Estimates for ideal, clean interfaces

InTe (111) on top of Mo2B (001) by surrogate r2SCAN+rVV10 → work of separation 2.62 J/m²
Ta2C (01-11) on top of LaRh2 (111) by surrogate r2SCAN+rVV10 → work of separation 2.98 J/m²
GaP (110) on top of rhombohedral CuAlO2 (01-12) by surrogate r2SCAN+rVV10 → work of separation 0.52 J/m²
NbIr3 (100) on top of AgScSe2 (10-10) by surrogate r2SCAN+rVV10 (remark: this method failed a lab check: work of separation) → work of separation 2.59 J/m²
Pm-3m TmIn3(111) on P63/mmc AuSn(0001) by surrogate r2SCAN+rVV10 → work of separation 2 J/m²
LaB6 (111) on top of Ba3Nb2O8 (0001) by surrogate r2SCAN+rVV10 (remark: this method failed a lab check: work of separation) → work of separation 0.9 J/m²
Pm-3m LaMg(110) on Ia-3 Gd2O3(110) by surrogate r2SCAN+rVV10 (remark: this method failed a lab check: work of separation) → work of separation 2.1 J/m²
MgCO3 (10-14) on top of ScBO3 (10-14) by surrogate r2SCAN+rVV10 → work of separation 1.92 J/m²